In place of calculations or measurements, all entries below give a machine-learned model's estimate of what the named method would yield. Some random noise has been added.

The relaxed separation work (lower of the values for leaving the impurity on the film or on the substrate) obtained with ML-predicted DFT-r2SCAN for an overlayer of Rh(001) on HfO₂(100) (polar orthorhombic hafnia type) with 8.9 atoms/nm² of S at the buried interface (remark: not checked against measurements) is 0.1 J/m^2.
Going by ML-predicted r²SCAN+rVV10, the relaxed interfacial work of separation for a layer of Mo(110) on a substrate of ZrO₂(210) (polar orthorhombic hafnia type) with Cl at an areal density of 7.8 nm^-2 sandwiched between them (remark: this method failed a lab check: a work of adhesion's change between two substrates) should be 0.5 J/m^2.
Property: film-substrate work of separation (including relaxation, with the impurity remaining on the surface where it is more stable); system: Pb(001) deposited over a sheet density of 5.2e14 F atoms per cm² on C40-structured TaSi₂(112̄1) (remark: not checked against measurements); ML-predicted DFT-r2SCAN value: about 0.8 J/m^2.
The ML-predicted DFT-r2SCAN result for the relaxed separation work of an overlayer of Au(111) on Ti-terminated 211 MAX-structured Ti₂SC(0001) with an amount of O equivalent to 1 ML at the buried interface (remark: not checked against measurements) is 0.2 J/m^2.
What does ML-predicted r²SCAN+rVV10 give for the film-substrate work of separation (including relaxation, with the impurity remaining on the surface where it is more stable) of the Sc(0001)/In₂O₃(110) (bixbyite type) interface after the addition of S at a coverage of 0.93 ML (remark: this method failed a lab check: a work of adhesion's change between two substrates)? 5.49 J/m^2.
We report the ML-predicted DFT-r2SCAN film-substrate work of separation (including relaxation, with the impurity remaining on the surface where it is more stable) for a film of Ag(111) on TaN-terminated ε-Fe2N-structured Ta₂N(112̄1) with a sheet density of 6.9e14 B atoms per cm² at the interface (remark: not checked against measurements) as about 2.7 J/m^2.
The ML-predicted r²SCAN+rVV10 functional places the relaxed work of adhesion for In(101) bonded to rock salt-structured LiF(110) with 9.7e14 atoms/cm² of Mn in between (remark: this method failed a lab check: a work of adhesion's change between two substrates) at 0.5 J/m^2.
In the case of the In(101)/β-YF3-structured YF₃(111) boundary decorated with 2.5 atoms/nm² of F (remark: this method failed a lab check: a work of adhesion's change between two substrates), the impurity-modified work of separation from ML-predicted r²SCAN+rVV10 is 0.9 J/m^2.
In the case of Pd(001) on ZrO₂(101) (tetragonal zirconia type) with 7.7 atoms/nm² of C between them (remark: not checked against measurements), the interfacial work of separation from ML-predicted DFT-r2SCAN is 0.6 J/m^2.
The value we adopt for the ML-predicted DFT-r2SCAN relaxed adhesion energy (work per area to split the interface, minimized over which surface keeps the impurity) of an overlayer of Rh(111) on rock salt-structured LiF(110) with Cl impurities at 3.8e14 cm⁻² at the buried interface (remark: not checked against measurements) is 0.1 J/m^2.
Result for CoAl(110)/TaN(112̄0) (ε-TaN type) with F at a coverage of 1/3 ML between film and substrate (remark: this method has passed no lab check, and failed one on pairs that react), ML-predicted r²SCAN+rVV10 level, relaxed separation work: about 0.60 J/m^2.
At the ML-predicted r²SCAN+rVV10 level, the work of separation for the W(110)-on-N-terminated TaN(101̄2) (tungsten carbide type) interface carrying 2.3 S atoms per square nanometre (remark: this method has passed no lab check, and failed one on pairs that react) is about 2.6 J/m^2.
We consider the La(001)/B-terminated aluminium diboride-structured TiB₂(0001) stack with 9.5 C atoms per square nanometre between the layers (remark: not checked against measurements), for which the ML-predicted DFT-r2SCAN work of separation (relaxed, with the impurity staying on whichever surface gives the lower energy) is 1.6 J/m^2.
ML-predicted r²SCAN+rVV10 puts the relaxed work of adhesion for Sn(100) on rock salt-structured SrO(110) with S at 0.92 monolayer coverage trapped beneath the film (remark: this method failed a lab check: a work of adhesion's change between two substrates) at 1.1 J/m^2.
ML-predicted r²SCAN+rVV10 predicts the relaxed work of separation (impurity left on the energetically preferred surface) for Ir(111) on Ti-terminated 211 MAX-structured Ti₂AlN(0001) with B at a dose of 1.3e15 cm^-2 where the two meet (remark: this method has passed no lab check, and failed one on pairs that react) to be 4.7 J/m^2.
Here the separation energy per unit area (after relaxation, impurity kept on the side that minimizes the energy) for W(110) deposited over an amount of S equivalent to 0.92 ML on rock salt-structured ZrC(001) (remark: this method has passed no lab check, and failed one on pairs that react) is given by ML-predicted r²SCAN+rVV10 as about 1.5 J/m^2.
The ML-predicted r²SCAN+rVV10 data give the interfacial work of separation (both surfaces relaxed, impurity retained by the one that binds it more strongly) for Pt-terminated delafossite-structured PtCoO₂(0001) covered first with F at 4.4 atoms per nm² and then with Fe(110) (remark: this method has passed no lab check, and failed one on pairs that react) as 3.6 J/m^2.
ML-predicted r²SCAN+rVV10 separation energy per unit area (after relaxation, impurity kept on the side that minimizes the energy) for Au(111)/Ti-terminated 211 MAX-structured Ti₂SC(0001) with C at a dose of 8.1e14 cm^-2 between film and substrate (remark: this method has passed no lab check, and failed one on pairs that react): 1.1 J/m^2.
